The numbers that follow are not calculations or measurements: all are machine-learned estimates of what the specified method would give. Some random noise has been added.

ML-predicted HSE06 defect-defect binding energy for a single Pt interstitial as a nearest neighbour of the F_Si substitutional defect in SiGe, ordered as zinc blende (the real alloy is random) (remark: all defects neutral): about 2.3 eV.
For a system consisting of a complex of a substitutional Ca atom and Ru at an interstitial site at nearest-neighbour separation in silicon, the ML-predicted HSE06 association energy (energy released on pairing, with all species neutral) is 2.2 eV.
[ML-predicted HSE06] The binding energy (cost of moving the two defects far apart, all species neutral) for the Hf interstitial and Al at an interstitial site on neighbouring sites in germanium is about 1.5 eV.
Using ML-predicted HSE06, we find that the association energy (energy released on pairing, with all species neutral) for the 1NN complex of H at a site normally held by Si with Cu at a site normally held by Ge in SiGe, ordered as zinc blende (the real alloy is random) is 1.54 eV.
According to ML-predicted HSE06, the binding energy (energy released when two neutral defects form a neutral pair) for a single W interstitial directly beside substitutional N in germanium equals 2.8 eV.
The ML-predicted HSE06 interstitial detachment energy (cost of moving the added interstitial far from the cluster, all species neutral) for Si (Fd-3m) containing Zn at an interstitial site attached to a vacant site bordered by two B in substitutional positions is 4.29 eV.
The binding energy (drop in energy from two distant neutral defects to one neutral pair) obtained with ML-predicted HSE06 for the nearest-neighbour pair of the Nb-on-Si substitution and Na at a site normally held by Si in Si (Fd-3m) is about 2.6 eV.
In the case of the nearest-neighbour pair of the Ag_i defect and the Ta_Si substitutional defect in silicon, the neutral binding energy (referenced to the two isolated neutral defects, positive if pairing is favoured) from ML-predicted HSE06 is about 1.1 eV.
For the N4V cluster in Ge after capturing interstitial C (remark: all defects neutral), the interstitial-to-cluster binding energy at the ML-predicted HSE06 level of theory is 2.67 eV.
Estimated neutral-pair binding energy for Sr on a host lattice site and substitutional Ba on the Si site side by side in Si (ML-predicted HSE06): about 2.20 eV.
